Surrogate-model predictions

{"compound": "interface between Al(001) and monazite-type LaPO4(001)", "method": "ML-predicted r2SCAN+rVV10", "remark": "this method failed a lab check: a work of adhesion's change between two substrates", "interfacial work of separation [J m-2]": 0.68}
{"compound": "V(110) (Im-3m) with a LaS(100) (Fm-3m) overlayer", "method": "ML-predicted r2SCAN+rVV10", "interfacial work of separation [J m-2]": 2.12}
{"compound": "In2Ge2O7(111) (C2/m) with an AlGaN2(110) (Pmc21) [wurtzite (10-10)] overlayer", "method": "ML-predicted r2SCAN+rVV10", "interfacial work of separation [J m-2]": 2.14}
{"compound": "AlN(10-10) (P63mc) with a Ti(10-11) (P63/mmc) overlayer", "method": "ML-predicted r2SCAN+rVV10", "remark": "this method failed a lab check: work of separation", "interfacial work of separation [J m-2]": 3.47}
{"compound": "InN(10-10) (P63mc) with an Y3Ge5(011) (Fdd2) overlayer", "method": "ML-predicted r2SCAN+rVV10", "remark": "this method failed a lab check: work of separation", "interfacial work of separation [J m-2]": 1.98}
{"compound": "I4/mmm In(110) on F-43m TiPtGe(100)", "method": "ML-predicted r2SCAN+rVV10", "remark": "this method failed a lab check: work of separation", "interfacial work of separation [J m-2]": 1.97}
{"compound": "HgCdTe2(001) (P-4m2) [zincblende (100)] with a CaO(100) (Fm-3m) overlayer", "method": "ML-predicted r2SCAN+rVV10", "interfacial work of separation [J m-2]": 0.44}
{"compound": "TaN(100) (Fm-3m) with a CoSn2(110) (I4/mcm) overlayer", "method": "ML-predicted r2SCAN+rVV10", "interfacial work of separation [J m-2]": 1.36}